compound	space group	functional	remark	maximum zone-center phonon frequency (no LO-TO splitting) [cm^-1]
triclinic Ge3 O11 Sr5	P-1	ML-r²SCAN	without LO-TO splitting	828